Machine-learning estimates, not calculations

{"formula": "Cmcm LaRh(001) deposited on P6_3mc CdBr2(0001)", "xc": "surrogate r²SCAN+rVV10", "remark": "this method failed a lab check: work of separation", "separation work [J/m²]": 0.7}
{"formula": "Fm-3m Cu(110) deposited on Pm-3m TmTl(110)", "xc": "surrogate r²SCAN+rVV10", "separation work [J/m²]": 2.8}
{"formula": "Fd-3m MgCu2(111) deposited on Fm-3m TbN(100)", "xc": "surrogate r²SCAN+rVV10", "remark": "this method failed a lab check: work of separation", "separation work [J/m²]": 1.8}
{"formula": "P6/mmm BaAg5(11-21) deposited on Pm-3m SmRh(110)", "xc": "surrogate r²SCAN+rVV10", "separation work [J/m²]": 1.9}
{"formula": "Pnma CaZrO3(010) deposited on Cmce Ba2PdF6(100)", "xc": "surrogate r²SCAN+rVV10", "separation work [J/m²]": 1.5}
{"formula": "Pm-3m BaSnO3(100) deposited on R-3m CuFeO2(01-12)", "xc": "surrogate r²SCAN+rVV10", "separation work [J/m²]": 2.1}
{"formula": "Pm-3m FeNi3(110) deposited on I4/mcm CuAl2(110)", "xc": "surrogate r²SCAN+rVV10", "separation work [J/m²]": 4.2}
{"formula": "R-3m MgCN2(11-20) deposited on R-3c Ga2O3(01-12)", "xc": "surrogate r²SCAN+rVV10", "separation work [J/m²]": 1.1}
{"formula": "P6/mmm ScB2(11-20) deposited on I-42m Ag2ZnSnS4(001)", "xc": "surrogate r²SCAN+rVV10", "remark": "this method failed a lab check: work of separation", "separation work [J/m²]": 1.7}
{"formula": "C2221 Y3TaO7(010) on I4/mmm CaO2(001)", "xc": "surrogate r²SCAN+rVV10", "separation work [J/m²]": 1}
{"formula": "Fd-3m CoAl2O4(100) on R-3m CuCrO2(1-102)", "xc": "surrogate r²SCAN+rVV10", "separation work [J/m²]": 2}
{"formula": "C2/c Cu6Sn5(001) deposited on P4_2/n Zr3Ge(100)", "xc": "surrogate r²SCAN+rVV10", "separation work [J/m²]": 3}
{"formula": "P2_1/m Zn3Mo2O9(101) deposited on P6_3mc CdS(11-20)", "xc": "surrogate r²SCAN+rVV10", "separation work [J/m²]": 0.5}
{"formula": "P6/mmm ThIr5(0001) deposited on Fm-3m Co2FeAl(111)", "xc": "surrogate r²SCAN+rVV10", "separation work [J/m²]": 4.8}
{"formula": "P6_3/m Nb3Se4(10-10) deposited on C2/m NbSb2(001)", "xc": "surrogate r²SCAN+rVV10", "separation work [J/m²]": 1.6}
{"formula": "I4/mmm Y2BiO2(001) deposited on C2/m TiO(20-1)", "xc": "surrogate r²SCAN+rVV10", "separation work [J/m²]": 1.9}
{"formula": "P-6m2 MoP(10-11) deposited on I4/mmm Pa(110)", "xc": "surrogate r²SCAN+rVV10", "separation work [J/m²]": 4.1}
{"formula": "Cmcm NiB(111) deposited on R-3m SrCN2(01-12)", "xc": "surrogate r²SCAN+rVV10", "remark": "this method failed a lab check: work of separation", "separation work [J/m²]": 0.9}
{"formula": "P4_2/mnm MoO2(100) deposited on Pm-3m LaPd3(100)", "xc": "surrogate r²SCAN+rVV10", "separation work [J/m²]": 2}
{"formula": "Pnma TiB(001) deposited on P-3m1 CaMg2As2(0001)", "xc": "surrogate r²SCAN+rVV10", "remark": "this method failed a lab check: work of separation", "separation work [J/m²]": 1.8}
{"formula": "P6_3/mmc C(0001) deposited on F-43m AlSb(111)A", "xc": "surrogate r²SCAN+rVV10", "remark": "this method failed a lab check: work of separation", "separation work [J/m²]": 0.3}
{"formula": "Pnnm Pd2B(010) deposited on P4_2/mnm MoO2(001)", "xc": "surrogate r²SCAN+rVV10", "separation work [J/m²]": 1.7}
{"formula": "Fm-3m NiSi2(110) deposited on Pnma SrTa2O6(001)", "xc": "surrogate r²SCAN+rVV10", "remark": "this method failed a lab check: work of separation", "separation work [J/m²]": 1.2}
{"formula": "P6_3/mcm Zr5Si3(10-10) deposited on Pnma SrNbO3(100)", "xc": "surrogate r²SCAN+rVV10", "separation work [J/m²]": 2.5}